Please note that all values here are machine-learned estimates of the indicated method's results, not actual calculations or measurements. Some random noise has been added.

For the neutral-pair binding energy (positive when the pair is more stable than its separate neutral parts) of the nearest-neighbour configuration of a single S vacancy and the C-on-S substitution in 1L-WS2, ML-HSE06 hybrid DFT yields 0.8 eV.
ML-HSE06 hybrid DFT predicts the E_bind (positive means attraction) for neutral pair from neutral constituents for the Si–Zn complex (Si_Te–Zn_i) in zinc-blende cadmium telluride (F-43m) to be 1.8 eV.
For a vacancy of W next to Bi on W's site in 2H-WS2 (P63/mmc), the ML-HSE06 hybrid DFT binding energy (positive if they attract) (between neutral defects) is 0.48 eV.
For a system consisting of the P_O–Ga_Al complex in theta-Al2O3, the ML-HSE06 hybrid DFT binding energy (positive if they attract) (between neutral defects) is 0.3 eV.
With exchange and correlation described by ML-HSE06 hybrid DFT, the binding energy (positive if they attract) (between neutral defects) for a V$_{\mathrm{Sn}}$-Sc$_{\mathrm{Sn}}$ pair in tetragonal tin monoxide is 0.4 eV.
The ML-HSE06 hybrid DFT data give the binding energy (positive if they attract) (between neutral defects) for Ag on Ge's site next to interstitial Sc in alpha-quartz GeO2 (P3121) as about 6.9 eV.
The association energy for neutral defects (positive if bound) that ML-HSE06 hybrid DFT assigns to C on O's site next to Mo on Cu's site in Cu2O (Pn-3m) is about 2.5 eV.
For a vacancy of O next to Pt on Ti's site in tetragonal SrTiO3 (I4/mcm), the binding energy (positive if they attract) (between neutral defects) expected from ML-HSE06 hybrid DFT is 3.53 eV.
We report the ML-HSE06 hybrid DFT pairing energy (neutral pair from neutral constituents, isolated defects minus complex) for the (B_i + Au_Si) complex in alpha-quartz silicon dioxide as 8.5 eV.
The ML-HSE06 hybrid DFT number for the pairing energy for neutral defects (energy cost of separating the pair) of interstitial Ag neighboring a N dopant on a C site in 3C-silicon carbide is 1.93 eV.
Property: pairing energy (neutral defects, positive = bound); system: a complex of a sulfur-site vacancy and substitutional yttrium on the zinc site in cubic zinc sulfide; ML-HSE06 hybrid DFT value: 1.3 eV.
For a system consisting of the Ba–Sc complex (Ba<sub>Be</sub>–Sc<sub>i</sub>) in wurtzite beryllium monoxide, the ML-HSE06 hybrid DFT association energy for neutral defects (energy released on pairing) is 0.5 eV.
The ML-HSE06 hybrid DFT prediction for the binding energy (energy released on pairing) for neutral pair from neutral constituents of a nearest-neighbor Si_F–Sn_Ca pair in calcium fluoride (Fm-3m, No. 225) is 4.8 eV.
If ML-HSE06 hybrid DFT is used for a S_O-Al_i pair in C-type yttria, the resulting pair binding energy for neutral pair from neutral constituents (> 0 is attractive) is 0.10 eV.
What does ML-HSE06 hybrid DFT give for the pairing energy (positive means attraction) for neutral pair from neutral constituents of the complex formed by a Sb substitutional on Ti and a Zn substitutional on Sr in tetragonal SrTiO<sub>3</sub>? 0.9 eV.
For C on Al's site next to interstitial Fe in α-Al2O3 (R-3c), ML-HSE06 hybrid DFT gives the binding energy E_b for neutral pair from neutral constituents (positive means attraction) as 2.9 eV.
